Neural-network predictions for possibly hypothetical materials (not calculations):

Within ML-DD-RSH-CAM, a hydrogen interstitial defect in orthorhombic WMoS4 (#35) (remark: further charges may be stable) is found to have a transition level above valence band (+1/0) of 0.95 eV.

Within ML-r2SCAN+U, RbMn4(PO4)3 (Pnnm) (at 300 K) is found to have an isotopically pure lattice thermal conductivity of 1.54 W/(m K).

cubic CdMnFe4O8 (#216) was studied in ML-r2SCAN+U and HSE06, where its static dielectric constant equals 15.9.

Within ML-r2SCAN+rVV10, orthorhombic MnScInTe3 (#63) is found to have a mean electron effective mass of 1.35 electron masses.

Within ML-r2SCAN+rVV10, C63H23O6Si8 glass (mass density 2.670 g cm⁻³) (remark: a learned potential made the glass) is found to have a formation energy of 0.11 eV/atom.

crystalline platinum on top of silica was studied in ML-r²SCAN (remark: a learned potential made the glass), where its unrelaxed work of separation equals 0.39 J/m².

monoclinic H3Pb2PaSe6 (#12) was studied in ML-r2SCAN+rVV10, where its formation energy equals -0.65 eV per atom.

La2O3-Ta2O5-HfO2 glass (29.1 mol% HfO2 and 24.8 mol% Ta2O5, balance La2O3) was studied in ML-r2SCAN with HSE06's shift (remark: a learned potential made the glass; this method failed a lab check), where its estimated Tauc gap equals 5.15 eV.

Within ML-r²SCAN, hexagonal Na6CoS4 (#186) (temperature: 300) is found to have a mean lattice thermal conductivity with one isotope of each element at 300 K by the Boltzmann equation in r2SCAN of 1.56 W/(m K).

Antisite cadmium on the indium sublattice in hexagonal CdInAsTe (#186) (in the growth regime where the defect forms most readily) was studied in ML-r2SCAN+rVV10 with HSE06 band edges (remark: further charges may be stable), where its formation energy with Fermi level in mid gap equals 0.39 eV.

Rh and C on each other's sites in YRuRh2C (P4/mmm) (charge: 0) was studied in ML-r²SCAN, where its energy to exchange two nearby atoms equals 2.61 eV.

rhombohedral Rh2IrTe6 (#166) was studied in ML-r²SCAN, where its plasma frequency equals 3.58 eV.

Within ML-r2SCAN+rVV10, C18H20 (P21/c) is found to have a formation energy of -0.02 eV per atom.

Cmc21 BaZnF4(110) on P-3m1 SnS2(0001) was studied in ML-r2SCAN+rVV10 with HSE06 band edges, where its valence offset (film less substrate) equals -1.08 eV.

orthorhombic PdV (#62) was studied in ML-r²SCAN, where its resistivity at 300 K equals 55 μΩ cm.

the In0.25Ga0.75As0.25Sb0.75/aluminum antimonide heterojunction, pseudomorphic on InP(001) was studied in ML-HSE06 + spin-orbit coupling (remark: this method failed a lab check), where its electron barrier from the first layer into the second equals 0.30 eV.